Surrogate-model predictions

| Compound | Space group | Case | Functional | Remark | Result |
|---|---|---|---|---|---|
| α-Al2O3 | - | first-neighbour pair formed by a single Ti atom replacing Al and one Ni atom in place of a host Al atom | ML-HSE06 | - | binding energy of the neutral pair 2.66 eV |
| tetragonal SnO | - | substitutional As on the O site directly beside an extra K atom between lattice sites | estimated HSE06 | - | neutral binding energy 1.04 eV |
| β-Ga2O3 | C2/m | 1NN complex of one P atom in place of a host O atom with Li at an interstitial site | ML-HSE06 | - | binding energy with pair and constituents neutral 2.14 eV |
| monoclinic HfO2 | P21/c | Mn_i-N_i complex | estimated HSE06 | - | energy lowering upon pairing, Mn_i(0) + N_i(-1) → Mn_i–N_i(-1) 1.28 eV |
| cubic In2O3 | - | Be at a site normally held by In directly beside Be substituting for In | estimated HSE06 | - | energy released by the reaction Be_In(-1) + Be_In(0) → Be_In–Be_In(-1) 0.4 eV |
| monoclinic ZrO2 | P21/c | extra Li atom between lattice sites immediately neighbouring an extra F atom between lattice sites | ML-estimated HSE06 | - | reaction energy gain for F_i(-1) + Li_i(+1) → F_i–Li_i(0) 0.65 eV |
| Hf0.5Zr0.5O2 in hafnia's polar orthorhombic form, with Hf and Zr in alternate (001) planes | - | 1NN complex of a single Fe atom replacing Hf with a vacant Zr site | ML-predicted HSE06 | - | neutral binding energy 0.54 eV |
| wurtzite GaN | - | nearest-neighbour pair of an extra Fe atom between lattice sites and substitutional Si on the Ga site | ML-predicted HSE06 | shallow levels aren't counted | +2/+1 charge-state transition energy above the VBM 2.13 eV |